Estimated by a model fitted to DFT

At the surrogate r2SCAN+rVV10 level, an Al4CO4(010)/CoF2(101) junction shows a work of separation of 1.98 J/m².